According to ML-r2SCAN, a (100)-oriented surface of KLi2BS3 (Pnma) has an occupied surface-state energy relative to the VBM of 0.24 eV.
According to ML-r2SCAN, Zr5Ga5Si5Ir4Rh6 (P4/nmm) has an Im ε_inter at ħω = 0.5 eV of 40.
According to ML-HSE06, AgAlMo2O8 (C2/c) has an estimated direct gap E_g^dir of 4.3 eV.
At the ML-r2SCAN level, KEuSiS4 (P-1) shows a θ_Debye of 226 K.
At the ML-r2SCAN level, Sr3YRu2O9 (P63/mmc) shows a volume per atom of 14 Å³ per atom.
At the ML-r2SCAN level, SrTiGe2O7 (Cmcm) (temp. 300 K) shows a median mean free path (MFP) of heat-conducting phonons of 6 nm.
At the ML-r2SCAN level, Sr3RuSb3 (C2/m) shows a longitudinal wave velocity of 3.7 km/s.
At the ML-r2SCAN level, Ti2NiAl2 (P4/m) shows a reflectivity (550 nm) of 54 %.
At the ML-r²SCAN+rVV10 level, Pb2BiTe4 (R-3m) shows a volume per atom of 34 Å³ per atom.
According to ML-r²SCAN+U shifted to the HSE06 gap, KU(PO4)2 (P-3m1) has a refractive index along the c axis at 589 nm of 1.7.
At the ML-r²SCAN with spin–orbit coupling level, Y3Cu3O8 (P21) shows a VB spin-splitting coefficient α of 0.092 eV Å.
At the ML-r²SCAN shifted to the HSE06 gap with spin–orbit coupling level, LiInPo2 (I4/mcm) shows a direct optical absorption onset E_onset at 1 μm⁻¹ of 0.7 eV.
At the ML-r²SCAN+rVV10 shifted to the HSE06 gap level, Zn3GeCl8 (R-3m) shows a refractive index along the c axis at 589 nm of 1.9.
At the ML-r²SCAN+U shifted to the HSE06 gap level, Fe3B7BrO13 (R3c) shows a coefficient of direct absorption for 589 nm light of 0 per μm.
According to ML-r²SCAN shifted to the HSE06 gap, AsV3O9 (C2/c) has a direct optical absorption onset E_onset at 10 μm⁻¹ of 3.7 eV.
According to ML-r2SCAN, Sr4Y8MgCu4 (Im-3m) has a Debye temperature θ_D from the average phonon frequency of 202 K.
At the ML-r2SCAN level, MgTa2Nb2Ir4 (R3) shows a N(E_F) of 0.41 per eV per atom.
At the ML-r2SCAN level, Sr5RhAg2 (I4/mcm) shows a ρλ along the most favorable axis of 31 ×10⁻¹⁶ Ω m².
According to ML-r2SCAN, GeIrO (P21/c) has an elastic stiffness constant C12 of 110 GPa.
At the ML-r2SCAN level, SrCu2Ge2O7 (Pnma) shows an energy span of the magnon dispersion of 106 meV.
According to ML-r2SCAN, Y2CuGa (Fm-3m) has an Im ε_inter at ħω = 1.25 eV of 21.
At the ML-r²SCAN+rVV10 level, CsNa2NdAgBr7 (Ama2) shows a CB1–CB2 separation of 0.1 eV.
According to ML-r2SCAN, Ba3Tl2O6 (I4/mmm) has an electron effective mass in the ab plane of 0.28 m_e.
At the ML-r2SCAN level, SrZn2In2 (I4/mmm) shows a visible light transmission (VLT) through a 10 nm film of 24 %.